P-6m2 WC(10-10) on Im-3 CoSb3(110) by ML-r2SCAN+rVV10 with HSE06 band edges (remark: this method failed a lab check) → barrier height ΦBn 0.52 eV
CoAl (100) (Pm-3m) on top of C (111) (Fd-3m) by ML-r2SCAN+rVV10 with HSE06 band edges (remark: this method failed a lab check) → barrier height ΦBn 4.23 eV
Ti5Si3 (10-10) (P63/mcm) on top of C (111) (Fd-3m) by ML-r2SCAN+rVV10 with HSE06 band edges (remark: this method failed a lab check) → barrier height ΦBn 4.24 eV
Pt (111) (Fm-3m) on top of Cu2MgSiS4 (110) (Pmn21) by ML-r2SCAN+rVV10 with HSE06 band edges (remark: this method failed a lab check) → barrier height ΦBn 2.06 eV
Pm-3m PrCd(110) on P-4m2 Si3Ge(110) [diamond structure (100)] by ML-r2SCAN+rVV10 with HSE06 band edges (remark: this method failed a lab check; 4f levels left out) → barrier height ΦBn 0.33 eV
Fm-3m Ca(111) on I4/mcm TlInSe2(110) by ML-r2SCAN+rVV10 with HSE06 band edges (remark: this method failed a lab check) → barrier height ΦBn -0.16 eV
Cu (100) (Fm-3m) on top of HfS2 (0001) (P-3m1) by ML-r2SCAN+rVV10 with HSE06 band edges (remark: this method failed a lab check) → barrier height ΦBn 0.23 eV
Pt (111) (Fm-3m) on top of MgTe (10-10) (P63mc) by ML-r2SCAN+rVV10 with HSE06 band edges (remark: this method failed a lab check) → barrier height ΦBn 1.84 eV
TiAl (101) (P4/mmm) on top of GaAs (110) (F-43m) by ML-r2SCAN+rVV10 with HSE06 band edges (remark: this method failed a lab check) → barrier height ΦBn 0.44 eV
Ag (100) (Fm-3m) on top of KLaTe2 (10-14) (R-3m) by ML-r2SCAN+rVV10 with HSE06 band edges (remark: this method failed a lab check) → barrier height ΦBn 0.53 eV
Mo3Ge (110) (Pm-3n) on top of BaTe (100) (Fm-3m) by ML-r2SCAN+rVV10 with HSE06 band edges (remark: this method failed a lab check) → barrier height ΦBn 0.22 eV
Fd-3m ZrMo2(110) on P3221 SiO2(10-11), fit 2 by ML-r2SCAN+rVV10 with HSE06 band edges (remark: this method failed a lab check) → barrier height ΦBn 2.57 eV
P63/mcm Hf5Ge3(10-10) on Fddd RuAl2(111) by ML-r2SCAN+rVV10 with HSE06 band edges (remark: this method failed a lab check) → barrier height ΦBn 0.81 eV
Fd-3m LuIr2(111) on F-43m AlSb(111)B, fit 3 by ML-r2SCAN+rVV10 with HSE06 band edges (remark: this method failed a lab check) → barrier height ΦBn 0.99 eV
Cu3Ge (001) (Pmmn) on top of CaS (100) (Fm-3m) by ML-r2SCAN+rVV10 with HSE06 band edges (remark: this method failed a lab check) → barrier height ΦBn 1.29 eV
Nb (110) (Im-3m) on top of BN (110) (F-43m) by ML-r2SCAN+rVV10 with HSE06 band edges (remark: this method failed a lab check) → barrier height ΦBn 3.05 eV
ScGe (001) (Cmcm) on top of Sr2PdO3 (001) (Immm) by ML-r2SCAN+rVV10 with HSE06 band edges (remark: this method failed a lab check) → barrier height ΦBn 0.35 eV
HfRu (100) (Pm-3m) on top of SrCN2 (01-12) (R-3m) by ML-r2SCAN+rVV10 with HSE06 band edges (remark: this method failed a lab check) → barrier height ΦBn 1.37 eV
LaMg2 (111) (Fd-3m) on top of B6O (0001) (R-3m) by ML-r2SCAN+rVV10 with HSE06 band edges (remark: this method failed a lab check) → barrier height ΦBn 0.01 eV
FePt (101) (P4/mmm) on top of HfO2 (111) (Fm-3m) by ML-r2SCAN+rVV10 with HSE06 band edges (remark: this method failed a lab check) → barrier height ΦBn 2.01 eV
YZn (111) (Pm-3m) on top of CaO (100) (Fm-3m) by ML-r2SCAN+rVV10 with HSE06 band edges (remark: this method failed a lab check) → barrier height ΦBn 1.28 eV
Pm-3m ScRh3(111) on Pnnm FeSe2(010) by ML-r2SCAN+rVV10 with HSE06 band edges (remark: this method failed a lab check) → barrier height ΦBn 1.17 eV
Re (10-10) (P63/mmc) on top of KLaS2 (10-14) (R-3m) by ML-r2SCAN+rVV10 with HSE06 band edges (remark: this method failed a lab check) → barrier height ΦBn 0.73 eV
Pd (110) (Fm-3m) on top of AlN (10-10) (P63mc) by ML-r2SCAN+rVV10 with HSE06 band edges (remark: this method failed a lab check) → barrier height ΦBn 3.51 eV
Al (100) (Fm-3m) on top of MgGeN2 (010) (Pna21) by ML-r2SCAN+rVV10 with HSE06 band edges (remark: this method failed a lab check) → barrier height ΦBn 1.33 eV
AuSn4 (010) (Ccce) on top of K2PdCl4 (001) (P4/mmm) by ML-r2SCAN+rVV10 with HSE06 band edges (remark: this method failed a lab check) → barrier height ΦBn 1.17 eV
Bi (0001) (R-3m) on top of Te2SO7 (010) (Pmn21) by ML-r2SCAN+rVV10 with HSE06 band edges (remark: this method failed a lab check) → barrier height ΦBn 0.41 eV
Al (110) (Fm-3m) on top of ZrO2 (110) (Fm-3m) by ML-r2SCAN+rVV10 with HSE06 band edges (remark: this method failed a lab check) → barrier height ΦBn 0.67 eV
Ru (10-10) (P63/mmc) on top of Ba2ZnSb2 (010) (Ibam) by ML-r2SCAN+rVV10 with HSE06 band edges (remark: this method failed a lab check) → barrier height ΦBn 0.06 eV
NbN (100) (Fm-3m) on top of SrP (10-10) (P-62m) by ML-r2SCAN+rVV10 with HSE06 band edges (remark: this method failed a lab check) → barrier height ΦBn 0.34 eV
Ti2GaC (0001) (P63/mmc) on top of CuAlTe2 (110) (I-42d) by ML-r2SCAN+rVV10 with HSE06 band edges (remark: this method failed a lab check) → barrier height ΦBn 1.00 eV
Pm-3m TbZn(110) on P42/nmc ZrO2(001) by ML-r2SCAN+rVV10 with HSE06 band edges (remark: this method failed a lab check; 4f levels left out) → barrier height ΦBn 0.83 eV